crystal  method  remark  formation energy [eV/atom]
amorphous Sn-Ga-O (cation ratio Sn:Ga = 90:10)  ML-r²SCAN+rVV10  a learned potential made the glass  -1.75
amorphous (Mg$_{0.65}$Ba$_{0.35}$)O  ML-r²SCAN+rVV10  a learned potential made the glass  -2.84
amorphous zinc tin aluminum gallium oxide (Zn$_{0.31}$Sn$_{0.28}$Al$_{0.25}$Ga$_{0.16}$O$_{1.485}$)  ML-r²SCAN+rVV10  a learned potential made the glass  -2.11
amorphous Te-Sn-S-Se (23 at.% Sn, 18 at.% S and 7 at.% Se, balance Te)  ML-r²SCAN+rVV10  a learned potential made the glass  -0.07